K2Tl2AsBr8Cl [P21] by ML-r²SCAN+rVV10 => F$_{vib}$(100 K) 4.8 meV per atom
NaRh2NbO6 [P21/c] by ML-r²SCAN => F$_{vib}$(100 K) 68.2 meV per atom
Be$_4$In$_2$AsPN$_8$ [Pmn2$_1$] by ML-r²SCAN => F$_{vib}$(100 K) 98.5 meV per atom
Sr$_3$GeO [Pm$\bar{3}$m] by ML-r²SCAN+rVV10 => F$_{vib}$(100 K) 21.9 meV per atom
spinel cadmium aluminum selenide by ML-r²SCAN => F$_{vib}$(100 K) 28.2 meV per atom
Mg13Mn [C2/m] by ML-r²SCAN => F$_{vib}$(100 K) 30.5 meV per atom
Cs$_3$Nb$_3$O$_6$(BiO$_3$)$_2$ [Cc] by ML-r²SCAN => F$_{vib}$(100 K) 49.6 meV per atom
Tb$_2$W(SO$_4$)$_2$(TeO$_3$)$_2$ [C2/c] by ML-r²SCAN => F$_{vib}$(100 K) 76.0 meV per atom